Estimated by a model fitted to DFT

At the ML-estimated HSE06 level, Mo on Ge's site next to a vacancy of Ge in α-quartz GeO2 [P3121] (remark: shallow levels aren't counted) shows a (-/2-) thermodynamic transition level above the valence band edge of 3.88 eV.